Neural-network predictions for possibly hypothetical materials (not first-principles results)

ML-r2SCAN predicts that HfAlV2Au (No. 127) has a reflectance (550 nm) of 53.8 %.
ML-r2SCAN gives ErCo2Sn (P63/mmc) a reflectance (550 nm) of 49.2 %.
ML-r2SCAN gives TiFeSb2Os3W (No. 139) a reflectance (550 nm) of 54.1 %.
ML-r2SCAN predicts that La2Mg7 (No. 166) has a reflectance (550 nm) of 66.5 %.
ML-r2SCAN gives ScAg2Au (I4/mmm) a reflectance (550 nm) of 48.7 %.
ML-r2SCAN predicts that SrMg7Sc2Al10Ir5 (Imm2) has a reflectance (550 nm) of 52.6 %.
ML-r2SCAN gives GdNiGa (Pnma) a reflectance (550 nm) of 52.0 %.
ML-r²SCAN+rVV10 gives ordered HgTe0.8Se0.2 (No. 221) a reflectance (550 nm) of 56.1 %.
ML-r2SCAN gives Y3V4Co9Pt4 (No. 229) a reflectance (550 nm) of 59.1 %.
ML-r2SCAN predicts that Mg3CoSnIr6 (No. 20) has a reflectance (550 nm) of 58.5 %.
ML-r2SCAN gives DyOs3B2 (No. 191) a reflectance (550 nm) of 46.5 %.
ML-r2SCAN gives Ba2Ir4ScAl3 (P-4m2) a reflectance (550 nm) of 48.8 %.
ML-r2SCAN predicts that TiRh2 (Pnma) has a reflectance (550 nm) of 57.4 %.
ML-r2SCAN gives Cu3Ga4 (R-3m) a reflectance (550 nm) of 70.5 %.
ML-r2SCAN gives La12Ni6Fe (Im-3) a reflectance (550 nm) of 58.7 %.
ML-r2SCAN predicts that PdCuAs2 (No. 164) has a reflectance (550 nm) of 73.0 %.